ML-r2SCAN predicts that LaScGe₂O₇ (No. 5) has a minimum lattice thermal conductivity of 1.23 W/(m K).
ML-r2SCAN+rVV10 predicts that Li₈H₂₁C₈N₁₁O₁₂ (No. 2) has a minimum lattice thermal conductivity of 1.46 W/(m K).
ML-r2SCAN gives Ti₅C₃ (No. 123) (remark: probably metallic, and in good metals electrons carry most of the heat) a minimum lattice thermal conductivity of 1.96 W/(m K).
ML-r2SCAN gives SrMgZn₂O₄ (No. 121) a minimum lattice thermal conductivity of 1.11 W/(m K).
ML-r2SCAN predicts that C₅H₄O₄ (No. 63) has a minimum lattice thermal conductivity of 0.94 W/(m K).
ML-r2SCAN gives Rh2AuMn9 (P-1) (remark: probably metallic, and in good metals electrons carry most of the heat) a minimum lattice thermal conductivity of 0.92 W/(m K).
ML-r2SCAN+U gives Sr6Y4Co3CuO17 (P1) a minimum lattice thermal conductivity of 1.24 W/(m K).
ML-r2SCAN+rVV10 gives MgNi₄S₅ (No. 194) a minimum lattice thermal conductivity of 1.17 W/(m K).
ML-r2SCAN predicts that MnPd₄Zn₂Al (No. 123) (remark: probably metallic, and in good metals electrons carry most of the heat) has a minimum lattice thermal conductivity of 0.91 W/(m K).
ML-r2SCAN predicts that YPtGa₂ (No. 63) (remark: probably metallic, and in good metals electrons carry most of the heat) has a minimum lattice thermal conductivity of 0.759 W/(m K).
ML-r2SCAN+rVV10 predicts that CuInTeS (I212121) has a minimum lattice thermal conductivity of 0.527 W/(m K).
ML-r2SCAN predicts that HoPtB₄ (No. 139) (remark: probably metallic, and in good metals electrons carry most of the heat) has a minimum lattice thermal conductivity of 1.47 W/(m K).